formula & symmetry & theory & result \\
\hline
LaRu3 & Cmcm & ML-r2SCAN & cohesive energy 5.67 eV/atom \\
TiB3O6 & P63cm & ML-r2SCAN & estimated gap slope with log volume 0.19 eV \\